Output of a DFT surrogate.

Formula; Space group; Theory; Result
monoclinic C11H18F3PO3; P2_1/m; ML-r2SCAN+rVV10 shifted to the HSE06 gap; birefringence in the long-wavelength limit 0.101
TiAl(101) bonded to SrMoO4(112); -; ML-r2SCAN+rVV10; interlayer distance at the interface 1.04 Å